Machine-learning estimates, not calculations

When interstitial N with the Ca-on-Mg substitution as its nearest neighbour in MgO (Fm-3m) is calculated with surrogate HSE06, the binding energy associated with Ca_Mg(0) + N_i(-1) → Ca_Mg–N_i(-1) is 0.22 eV.

We ran estimated HSE06 on B in place of one C atom paired with In in place of one C atom in zinc-blende SiC and found that its complex binding energy, B_C(-1) + In_C(0) → B_C–In_C(-1) is 0.58 eV.

We ran ML-HSE06 on a nearest-neighbor pair of substitutional Nb on the Ga sublattice and Lu on the Ga site in InGaZnO4 (P2/m) (an ordered alloy) and found that its stabilization energy of the pair in Lu_Ga(0) + Nb_Ga(+2) → Lu_Ga–Nb_Ga(+2) is 0.19 eV.

When the Nb_Zr-Ni_i complex in monoclinic ZrO2 (P21/c) is calculated with ML-HSE06, the binding energy (positive if they attract) (between neutral defects) is 0.38 eV.

When a complex of gallium replacing a cadmium atom and an O_i interstitial in zinc-blende CdTe is calculated with ML-predicted HSE06, the binding energy, neutral complex from neutral partners is 0.2 eV.

When one Y atom in place of a host Al atom immediately neighbouring Cl on the N sublattice in wurtzite AlN (P63mc) is calculated with ML-estimated HSE06, the complex binding energy, Cl_N(+2) + Y_Al(0) → Cl_N–Y_Al(+2) is 0.25 eV.

When Mn at a Ga site next to a Cr interstitial in wurtzite GaN (P63mc) is calculated with estimated HSE06, the complex binding energy with E_F at mid-gap is 1.91 eV.

We ran ML-HSE06 on As substituting for O paired with Si at a Hf site in hafnon, HfSiO4 and found that its binding energy of the pair in charge state +5 is 3.12 eV.